# Surrogate-model predictions (not first-principles results)

Fe6Si2Al (P-62m); ML-r²SCAN; bulk modulus B: 166 GPa
Mn22Fe3Ag7Pt2 (P-6m2); ML-r²SCAN; bulk modulus B: 94 GPa
Y5Ga6AsN12 (Fmm2); ML-r²SCAN; bulk modulus B: 149 GPa
Al4Ga6Sb5Au10 (Cm); ML-r²SCAN; bulk modulus B: 88 GPa